| formula | space group | theory | hole effective mass m_h* [m_e] |
|---|---|---|---|
| K3N2Sc | R-3c | ML-r²SCAN | 4.2 |
| AsHKO6P | Pbca | ML-r²SCAN | 22.1 |